Surrogate-model predictions for materials that may not exist:

| crystal | symmetry | theory | B_0 [GPa] |
|---|---|---|---|
| cubic Sc₂RhIn | Fm3̄m, no. 225 | ML-r²SCAN+rVV10 | 110 |
| monoclinic Na₆Hf₃Mg₃GeO₁₃ | Pc, no. 7 | ML-r²SCAN+rVV10 | 113 |
| orthorhombic CsCuZrTe₃ | Cmcm, no. 63 | ML-r²SCAN+rVV10 | 31 |
| Ca3La4O9 | R3 | ML-r2SCAN meta-GGA | 99 |